Predictions of a model fitted to DFT for possibly hypothetical materials

ML-r²SCAN run on trigonal PdVSe4 (#164) finished: shear elastic modulus = 17.3 GPa
ML-r2SCAN+rVV10 run on Ag(110)/single-layer HfS2 finished: W_ad (unrelaxed) = 0.82 J/m²
ML-r2SCAN+rVV10 run on non-crystalline Ag0.07Ge0.42As0.11S0.4 (remark: a learned potential made the glass) finished: Young's modulus (Y) = 40.9 GPa
ML-r²SCAN run on Tc3Ru on amorphous ZrO2 (remark: a learned potential made the glass) finished: W_sep (unrelaxed) = 2.60 J/m²
ML-r²SCAN run on triclinic ZnBeTe2 (#1) finished: shear elastic modulus = 31.7 GPa
ML-r²SCAN run on Be on top of O-terminated diamond(110) finished: interfacial energy = -4.43 J/m²
ML-r²SCAN run on HfZr3P4 (P3m1) finished: formation energy per atom = -1.52 eV atom⁻¹
ML-r2SCAN+rVV10 run on monoclinic MnGeS3 (#12), neutral vacancy on the Ge sublattice, Ge-rich chemical potentials finished: formation energy E_f = 2.13 eV
ML-r2SCAN+rVV10 with HSE06 band edges run on Si(110) [Fd-3m]/Ba2TiO4(001) [P21/c] heterostructure, lattice match 2 finished: band offset VBM(film) − VBM(substrate) = 2.66 eV
an ML model of a dielectric-dependent hybrid + spin-orbit coupling run on KNbO3/BaSnO3 on Ba0.5Pb0.5SnO3(001) (remark: this method failed a lab check) finished: band offset CBM(second layer) − CBM(first layer) = -0.16 eV
ML-r2SCAN+rVV10 run on C15H16Cl4S2Ca (C2/c) finished: estimated bandgap = 3.08 eV
ML-r²SCAN run on cubic Hf2Ru6C(111) surface (#225) finished: electron work function = 4.83 eV
ML-r2SCAN+rVV10 with HSE06 band edges run on Mg2TeSe (Cm), Li on Mg's site, in the growth that favours it most (remark: further charges may be stable) finished: formation energy with the Fermi level at midgap = 0.31 eV
ML-r2SCAN+rVV10 run on triclinic La2FeSe4 (#2) finished: formation energy per atom = -1.73 eV atom⁻¹
ML-r2SCAN+rVV10 run on orthorhombic PbSiO4 (#36) finished: formation energy per atom = -1.89 eV atom⁻¹
ML-HSE06 + spin-orbit coupling run on GaAsSb (Sb fraction 0.9375)/Ge heterojunction, (001) orientation, at the in-plane lattice constant of Si (remark: this method failed a lab check) finished: band offset VBM(first layer) − VBM(second layer) = 0.45 eV
ML-r²SCAN run on triclinic Zr2Sc4Al3Fe15(010) surface (#2) finished: surface energy per unit area = 2.14 J/m²
ML-r2SCAN+rVV10 run on non-crystalline As0.51Te0.1Se0.39 (remark: a learned potential made the glass) finished: Young's modulus (Y) = 17.0 GPa
an ML model of a learned potential run on non-crystalline SiLaAlOxNy (Si:La:Al = 83:13:4, O:N = 86:14) finished: mass density ρ_m = 2.96 g cm⁻³
ML-r²SCAN run on ZrRh3 on top of ZnSe(001) finished: interfacial energy = 0.35 J/m²
ML-r2SCAN+rVV10 run on Pt(111) on a B-terminated aluminium diboride-type VB2(0001) substrate (remark: this method failed a lab check) finished: work of separation = 3.83 J/m²
ML-r2SCAN with HSE06's shift run on non-crystalline Al0.64Hf0.32Si0.04O1.68 (remark: a learned potential made the glass; this method failed a lab check) finished: estimated E_g (Tauc) = 5.88 eV
ML-r²SCAN run on cubic KLiTlFeF6 (#216) finished: estimated bandgap = 2.09 eV
ML-r2SCAN+rVV10 run on La(111) on a Ta-terminated TaN(10−11) (tungsten carbide type) substrate (remark: this method failed a lab check) finished: work of separation = 2.93 J/m²
ML-r²SCAN run on PdSn on top of AlGaSb2(001) finished: interfacial energy = 0.49 J/m²
ML-r²SCAN run on interface between Zn and amorphous HfSiO4 (remark: a learned potential made the glass; this method failed a lab check) finished: effective gate work function φ_m,eff = 4.14 eV
ML-r²SCAN run on tetragonal SrPd2As2 (#139), single As ↔ Pd site swap, charge: 0 finished: ΔE for site exchange of a nearby atom pair = 1.44 eV
ML-r²SCAN run on rhombohedral Zr2Nb10V3B20(01-15) surface (#146) finished: electron work function = 4.23 eV
ML-r2SCAN+rVV10 run on orthorhombic C7H8N (#52) finished: formation energy per atom = -0.02 eV atom⁻¹
ML-r2SCAN+rVV10 with HSE06 band edges run on film of YSb(100) [Fm-3m] on BaCu4S3(011) [Cmcm], lattice match 2 (remark: this method failed a lab check) finished: E_c − E_F at the interface = 0.18 eV
ML-HSE06 + spin-orbit coupling run on InGaAs (In fraction 0.1875)/In0.3125Al0.125Ga0.5625P heterojunction, (001) orientation, at the in-plane lattice constant of In0.5Ga0.5P (remark: this method failed a lab check) finished: band offset CBM(second layer) − CBM(first layer) = 0.48 eV
ML-r²SCAN run on monoclinic Co4SiNi8B2 (#7) finished: shear elastic modulus = 81 GPa